CaPAsO6 (space group P312)
functional: ML-r²SCAN+rVV10
shear modulus G: 81 GPa

Te4Pd3Ag (space group Pmm2)
functional: ML-r2SCAN
shear modulus G: 15.8 GPa

Y3VB7 (space group Cmcm)
functional: ML-r2SCAN
shear modulus G: 149 GPa

Ga2SnTe (space group R3m)
functional: ML-r²SCAN+rVV10
shear modulus G: 25.7 GPa